Machine-learning estimates, not calculations

Within ML-estimated r²SCAN+rVV10, a film of LaCd(100) [Pm-3m] on La4Ti3O12(0001) [R-3] (remark: this method failed a lab check: work of separation) is found to have a work of interfacial separation of 1.6 J m⁻².

a film of InGa3N4(010) [Cm] [wurtzite (11-20)] on bismuth oxybromide (001) [P4/nmm] was studied in ML-estimated r²SCAN+rVV10, where its work of interfacial separation equals 0.6 J m⁻².

a film of hafnium(0001) [P63/mmc] on scandium arsenide (100) [Fm-3m] was studied in ML-estimated r²SCAN+rVV10, where its work of interfacial separation equals 2.7 J m⁻².

Within ML-estimated r²SCAN+rVV10, the interface between potassium(110) and orthorhombic perovskite-type calcium titanate (001) (remark: this method failed a lab check: a work of adhesion's change between two substrates) is found to have a work of separation (WoS) of 0.7 J m⁻².

Within ML-estimated r²SCAN+rVV10, a film of gold(111) [Fm-3m] on PbTi3O7(001) [P21/m] (remark: this method failed a lab check: work of separation) is found to have a work of interfacial separation of 0.7 J m⁻².

Within ML-estimated r²SCAN+rVV10, a film of nickel monoboride (010) [Cmcm] on NdMg2(110) [Fd-3m] is found to have a work of interfacial separation of 2.7 J m⁻².

a film of Cu6Sn5(100) [C2/c] on CaPtO3(010) [Cmcm] was studied in ML-estimated r²SCAN+rVV10 (remark: this method failed a lab check: work of separation), where its work of interfacial separation equals 2.9 J m⁻².

a film of Ir3Ge7(100) [Im-3m] on Cu2CdGeTe4(001) [I-42m] was studied in ML-estimated r²SCAN+rVV10 (remark: this method failed a lab check: work of separation), where its work of interfacial separation equals 1.2 J m⁻².

Within ML-estimated r²SCAN+rVV10, a film of SrZn2P2(0001) [P-3m1] on lanthanum oxide (0001) [P-3m1] is found to have a work of interfacial separation of 1.5 J m⁻².

Within ML-estimated r²SCAN+rVV10, a film of iridium oxide (110) [P42/mnm] on Ir3Ge7(100) [Im-3m] is found to have a work of interfacial separation of 2.6 J m⁻².

Within ML-estimated r²SCAN+rVV10, I41/amd Mo2N(001) on P42/mnm GeO2(110) (remark: this method failed a lab check: work of separation) is found to have a work of interfacial separation of 2.1 J m⁻².

Within ML-estimated r²SCAN+rVV10, a film of BaCu2S2(001) [Pnma] on RbTmO2(10-14) [R-3m] is found to have a work of interfacial separation of 1 J m⁻².

a film of iridium monosilicide (010) [Pnma] on nickel monosilicide (001) [Pnma] was studied in ML-estimated r²SCAN+rVV10, where its work of interfacial separation equals 3.3 J m⁻².

a film of YPd3(100) [Pm-3m] on barium orthostannate (001) [I4/mmm] was studied in ML-estimated r²SCAN+rVV10 (remark: this method failed a lab check: work of separation), where its work of interfacial separation equals 1.9 J m⁻².

Cmcm NbB(111) on R-3m Sr3V2O8(01-12) was studied in ML-estimated r²SCAN+rVV10 (remark: this method failed a lab check: work of separation), where its work of interfacial separation equals 1.4 J m⁻².

Within ML-estimated r²SCAN+rVV10, a film of tin(IV) fluoride (001) [I4/mmm] on CZTSe(100) [I-4] is found to have a work of interfacial separation of 0.4 J m⁻².

a film of Nb2Se(001) [C2/m] on dinickel silicide (101) [Pnma] was studied in ML-estimated r²SCAN+rVV10, where its work of interfacial separation equals 2 J m⁻².

a film of magnesium selenide (100) [Fm-3m] on gallium nitride (10-10) [P63mc] was studied in ML-estimated r²SCAN+rVV10, where its work of interfacial separation equals 1 J m⁻².

a film of Hf5Si3(10-10) [P63/mcm] on scandium diboride (10-11) [P6/mmm] was studied in ML-estimated r²SCAN+rVV10, where its work of interfacial separation equals 3.8 J m⁻².

Within ML-estimated r²SCAN+rVV10, a film of bismuth ruthenate (110) [Fd-3m] on zirconium monosulfide (001) [P4/nmm] is found to have a work of interfacial separation of 2.2 J m⁻².

C2/m Ni3Sn4(001) on R-3m Bi2GeTe4(0001) was studied in ML-estimated r²SCAN+rVV10 (remark: this method failed a lab check: work of separation), where its work of interfacial separation equals 0.8 J m⁻².

a film of indium(001) [I4/mmm] on Cs2P3(111) [Fmmm] was studied in ML-estimated r²SCAN+rVV10 (remark: this method failed a lab check: work of separation), where its work of interfacial separation equals 0.4 J m⁻².

a film of bismuth(0001) [R-3m] on Nb3B4(001) [Immm] was studied in ML-estimated r²SCAN+rVV10, where its work of interfacial separation equals 1.6 J m⁻².

Cmcm HfSi2(010) on Fm-3m YSe(100) was studied in ML-estimated r²SCAN+rVV10, where its work of interfacial separation equals 2 J m⁻².